According to ML-DFT (r2SCAN), Ti3VPd (#46) has an intraband plasma energy at the r2SCAN level of 2.09 eV. At the ML-DFT (r2SCAN) level, Ca3Ag2Al4 (#25) shows a plasma frequency of 4.31 eV. At the ML-DFT (r2SCAN) level, PdHfCuAl (#216) shows a plasma frequency of 4.25 eV. At the ML-DFT (r2SCAN) level, Y4Ga2C (#139) shows a plasma frequency of 1.30 eV. At the ML-DFT (r2SCAN) level, Y2PdGa2 (P4/mbm) shows a plasma frequency of 3.36 eV. According to ML-DFT (r2SCAN), Al2SiO (#122) has a plasma frequency of 1.66 eV. According to ML-DFT (r2SCAN), Ca6Zn2Sn (#71) has a plasma frequency of 2.17 eV. According to ML-DFT (r2SCAN), La3Ru2Cu4 (#84) has a plasma frequency of 2.56 eV.